Estimated by a model fitted to DFT

{"formula": "HfZrO4", "sg": "Pc", "case": "nearest-neighbor pair of arsenic on the hafnium site and an aluminum atom occupying a hafnium site, an ordered alloy", "xc": "ML-predicted HSE06", "binding energy with the Fermi level at the conduction band's bottom [eV]": 0.09}
{"formula": "m-HfO2", "case": "Be on Hf's site next to Y on Hf's site", "xc": "ML-predicted HSE06", "equilibrium binding energy at the host's own trapped hole's level [eV]": 1.19}
{"formula": "quartz (SiO2)", "sg": "P3221", "case": "Sn_Si-Zn_Si pair", "xc": "surrogate HSE06", "E_B (neutral) [eV]": 0.56}
{"formula": "monoclinic ZrO2", "case": "Li_i defect in the first coordination shell of the C_O substitutional defect", "xc": "ML-estimated HSE06", "energy released by the reaction C_O(+4) + Li_i(+1) → C_O–Li_i(+5) [eV]": -0.24}
{"formula": "wurtzite GaN", "case": "Mg atom occupying a Ga site paired with a H atom at an interstitial site", "xc": "ML-estimated HSE06", "energy gain upon Mg_Ga(-1) + H_i(+1) → Mg_Ga–H_i(0) [eV]": 1.12}
{"formula": "θ-Al2O3", "case": "nitrogen atom occupying an oxygen site beside gallium on the aluminum site", "xc": "ML-estimated HSE06", "binding energy in the neutral charge state [eV]": 0.05}